Sr₂ScMoO₆ (C2/m) was studied in ML-r2SCAN+U and HSE06, where its static dielectric constant equals 34.3. Ca₄SeS₃ (P4/mmm) was studied in ML-r2SCAN, where its static dielectric constant equals 11.0. Within ML-r2SCAN and r2SCAN+rVV10, Ag₂Bi₂Te₃Se (C2) is found to have a static dielectric constant of 54.2. KSrScSi₂O₇ (R-3) was studied in ML-r2SCAN and HSE06, where its static dielectric constant equals 9.9. C₆H₅Ag₂BrO₅S (P2₁/c) was studied in ML-r2SCAN, where its static dielectric constant equals 5.85. Gd2Be3W2S12 (I41/acd) was studied in ML-r2SCAN, with HSE06's ε∞, where its static dielectric constant equals 11.9. Na2Zn2Si8O19 (C2) was studied in ML-r2SCAN, where its static dielectric constant equals 5.84. Within ML-r2SCAN+U and HSE06, AuMnAsO₆ (P312) is found to have a static dielectric constant of 16.0.